Formula & Symmetry & System & Method & Result \\
\hline
triclinic Cd$_{6}$Fe$_{15}$Ni$_{4}$Rh$_{5}$O$_{40}$ & No. 2 & T/K = 300 & ML-r2SCAN+U & isotopically pure lattice thermal conductivity 8.7 W/(m K) \\
amorphous (MgO)$_{0.61}$(Al$_{2}$O$_{3}$)$_{0.13}$(SiO$_{2}$)$_{0.158}$(TiO$_{2}$)$_{0.102}$ & - & - & an ML model of a learned potential & density 2.95 g/cm³ \\